Learned estimates of DFT results for real and hypothetical materials

With ML-r²SCAN+U, we obtain for Ba₂LiMgFeNi₃O₁₀ in P-1, #2 (remark: without LO-TO splitting) a highest-frequency Γ mode without LO–TO splitting of 664 cm-1.
Calculations on K₃DyV₂O₈ in P-3m1, #164 with ML-r2SCAN (remark: without LO-TO splitting) yield a highest-frequency Γ mode without LO–TO splitting of 968 cm-1.
Calculations on BaSrCa₂Zn₂N₄ in C2, #5 with ML-r2SCAN (remark: without LO-TO splitting) yield a highest-frequency Γ mode without LO–TO splitting of 609 cm-1.
Calculations on TlSiNi2BiC in Cmcm with ML-r2SCAN (remark: without LO-TO splitting) yield a highest-frequency Γ mode without LO–TO splitting of 953 cm-1.